Estimates for ideal, clean interfaces

- tetragonal TiAl(001) with a tetragonal WSi2(001) overlayer: ML-predicted r2SCAN+rVV10 work of separation 5.03 J/m²
- RuAl(110) in contact with RhSi(001): ML-predicted r2SCAN+rVV10 (remark: this method has passed no lab check, and failed one on pairs that react) work of separation 3.62 J/m²
- tetragonal K2MgH4(001) with a cubic HoHg(110) overlayer: ML-predicted r2SCAN+rVV10 (remark: this method failed a lab check: work of separation) work of separation 0.61 J/m²
- R-3c Ti2O3(11-20) on P4/mmm CoPt(001): ML-predicted r2SCAN+rVV10 work of separation 2.94 J/m²